{"compound": "NH4CsF2", "space_group": "#62", "method": "ML-r2SCAN", "hole mass [m_e]": 10.5}
{"compound": "Sr3BN3", "space_group": "I-4", "method": "ML-r2SCAN", "hole mass [m_e]": 2.18}
{"compound": "CsKCeO3 (cesium potassium cerium oxide)", "space_group": "#29", "method": "ML-r2SCAN", "hole mass [m_e]": 4.4}
{"compound": "Fr2Zn2Te2Se", "space_group": "C2/m", "method": "ML-r2SCAN+rVV10", "hole mass [m_e]": 0.84}
{"compound": "PaTi4SiBi3O17", "space_group": "#1", "method": "ML-r2SCAN", "hole mass [m_e]": 3.3}
{"compound": "Ba(OH)F", "space_group": "Pnma", "method": "ML-r2SCAN", "hole mass [m_e]": 5.0}
{"compound": "ScInTeS2", "space_group": "#11", "method": "ML-r2SCAN+rVV10", "hole mass [m_e]": 0.63}
{"compound": "Lu3RuO7", "space_group": "Amm2", "method": "ML-r2SCAN", "hole mass [m_e]": 6.6}
{"compound": "Ca28Hg7Te2Se36", "space_group": "P63/mmc", "method": "ML-r2SCAN+rVV10", "hole mass [m_e]": 1.94}
{"compound": "K4FeSbO6", "space_group": "#9", "method": "ML-r2SCAN+U", "hole mass [m_e]": 19.4}
{"compound": "CsGdSe4 (cesium gadolinium selenide)", "space_group": "#125", "method": "ML-r2SCAN+rVV10", "hole mass [m_e]": 0.50}
{"compound": "KYFe2Br3Cl6", "space_group": "#5", "method": "ML-r2SCAN+U+rVV10", "hole mass [m_e]": 24.8}
{"compound": "Ca[B(OH)4]2", "space_group": "P-1", "method": "ML-r2SCAN", "hole mass [m_e]": 11.2}
{"compound": "SrAu2O2 (strontium gold oxide)", "space_group": "#141", "method": "ML-r2SCAN", "hole mass [m_e]": 1.01}
{"compound": "Sn2SeS", "space_group": "#26", "method": "ML-r2SCAN+rVV10", "hole mass [m_e]": 0.47}
{"compound": "C6H7BrN2O3Pb", "space_group": "#14", "method": "ML-r2SCAN+rVV10", "hole mass [m_e]": 2.90}